Rough figures, taken from calculations and perturbed at random

Q: What does approximate HSE06 give for the V_O defect immediately neighbouring the V_O defect in alpha-Al2O3 in R-3c (remark: v_O–v_O(-4) may not be converged; the host may rearrange around v_O–v_O(-4))?
A: The binding energy associated with v_O(-2) + v_O(-2) → v_O–v_O(-4) is 1.09 eV.